Surrogate-model predictions

{"formula": "polar orthorhombic HfO2", "sg": "Pca21", "case": "Ta substituting for Hf directly beside Sc substituting for Hf", "xc": "estimated HSE06", "remark": "shallow levels aren't counted", "-2/-4 level below the conduction band minimum [eV]": 0.67}
{"formula": "β-Ga2O3", "case": "N at a site normally held by O next to interstitial Cl", "xc": "surrogate HSE06", "remark": "shallow levels aren't counted", "+2/+1 transition level relative to the CBM (downward) [eV]": 2.69}
{"formula": "cubic GaP", "case": "Cd on Ga's site next to F on P's site", "xc": "surrogate HSE06", "remark": "shallow levels aren't counted", "transition level below conduction band (+1/0) [eV]": 0.9}
{"formula": "zinc-blende AlAs", "sg": "F-43m", "case": "K_Al-Te_As pair", "xc": "estimated HSE06", "remark": "shallow levels aren't counted", "+1/0 level below the conduction band minimum [eV]": 1.54}